Throughout this document, values are a machine-learned model's estimates of what the named functional would produce, not calculations or measurements. Some random noise has been added.

[ML-estimated HSE06 hybrid DFT] The pairing energy (energy cost of separating the pair) for neutral defects for silicon-site phosphorus neighboring nitrogen-site arsenic in β-Si₃N₄ (P6₃/m, hexagonal) is 1.4 eV.
If ML-estimated r2SCAN meta-GGA is used for Bi on a host lattice site where molybdenum meets silicon(001) (remark: an idealized interface), the resulting best-site segregation energy is -0.4 eV.
The short answer is that the ML-estimated HSE06 hybrid DFT cluster binding energy (isolated neutral vacancy and dopants minus the neutral cluster) for a cluster of two N and two As substituted next to a vacancy in Si is 8.3 eV.
Q: What is the ML-estimated HSE06 hybrid DFT total association energy (energy released when the vacancy and all dopants come together, all species neutral) for the vacancy-dopant cluster SIn2V in α-Ge? A: about 4.1 eV.
According to ML-estimated r2SCAN+rVV10, the relaxed work of separation (impurity left on the energetically preferred surface) for the tin(100)/V-terminated SrVO<sub>3</sub>(001) (cubic perovskite structure) boundary decorated with an amount of P equivalent to 1.25 ML (remark: this method has passed no lab check, and failed one on pairs that react) equals about 0.9 J m⁻².
The film-substrate work of separation (including relaxation, with the impurity remaining on the surface where it is more stable) that ML-estimated r2SCAN meta-GGA assigns to rhodium(111)/PdCoO<sub>2</sub>(01-12) (delafossite structure) with Zr at a dose of 4.4e14 cm^-2 between film and substrate (remark: not checked against measurements) is about 2.29 J m⁻².
We consider one Nb atom in an interstitial position at the germanium(001) face beneath a layer of Er<sub>3</sub>Si<sub>5</sub> (remark: an idealized interface), for which the ML-estimated r2SCAN meta-GGA segregation energy (dopant energy at the best interface site minus that inside the semiconductor) is -2.2 eV.
Within ML-estimated r2SCAN meta-GGA, the interfacial dopant segregation energy for an interstitial Co atom where AlLaO<sub>3</sub> meets germanium(001) (remark: an idealized interface; a learned potential made the glass) comes to about -0.5 eV.
Note that the ML-estimated r2SCAN meta-GGA segregation energy (final minus initial energy as the dopant leaves the semiconductor interior for the best interface site) for As on a host lattice site in the interfacial region of Al<sub>2</sub>Ti<sub>2</sub>O<sub>7</sub>/silicon(001) (remark: an idealized interface; a learned potential made the glass) is about -0.5 eV.
This section concerns Se at a site normally held by Si at the interface that SiGe(110) forms with tantalum diboride (remark: an idealized interface), whose interface segregation energy (lowest-energy interface site minus semiconductor bulk site) in ML-estimated r2SCAN meta-GGA is about -2.3 eV.
For reference, the ML-estimated r2SCAN+rVV10 relaxed interfacial work of separation for the iron(110)/BaO-terminated barium titanate (001) (cubic perovskite structure) boundary decorated with 9.5e14 atoms/cm² of Cl (remark: this method failed a lab check: a work of adhesion's change between two substrates) is about 0.4 J m⁻².
For an interface between scandium phosphide (relaxed from COD 2310238) and silicon(001) containing Ta at an interstitial site (remark: an idealized interface), the ML-estimated r2SCAN meta-GGA segregation energy (minimum dopant energy over interface sites minus its energy within the semiconductor) is -0.2 eV.
Within the ML-estimated r2SCAN meta-GGA approximation, the dopant segregation energy (positive if the dopant prefers the semiconductor interior to every interface site) for nickel antimonide on silicon(001) with substitutional P at the interface (remark: an idealized interface) takes the value -0.8 eV.
In ML-estimated r2SCAN meta-GGA, the work of separation associated with an overlayer of platinum(111) on iridium oxide (110) (rutile structure) with 1.3e15 C atoms per square centimetre at the buried interface (remark: not checked against measurements) is 1.89 J m⁻².
The predicted pair binding energy for neutral defects (energy cost of separating the pair) for Au on Zr's site next to interstitial S in ZrSiO4 (I41/amd), using ML-estimated HSE06 hybrid DFT, is 2.9 eV.
Applied to an interstitial Cl atom at the plane of contact between YSn<sub>3</sub> (relaxed from COD 4343790) and SiGe(001) (remark: an idealized interface), ML-estimated r2SCAN meta-GGA gives the dopant segregation energy as -4.3 eV.
Based on ML-estimated r2SCAN meta-GGA, the relaxed work of separation for copper(111)/nickel germanide (011) (MnP structure) with O at 0.18 monolayer coverage between film and substrate (remark: not checked against measurements) is estimated at 1.71 J m⁻².
